Rough figures, taken from calculations and perturbed at random

approximate r2SCAN gives Ge(i) carrying total charge +2 in InGaAs2 (ordered zinc-blende) a long-range migration barrier (within the (0 0 1) plane) of 1.16 eV.
approximate r2SCAN gives interstitial Ar atoms in the 0 charge state in SnO2 (P42/mnm) (rutile) a diffusion barrier (along [0 0 1]) of 0.75 eV.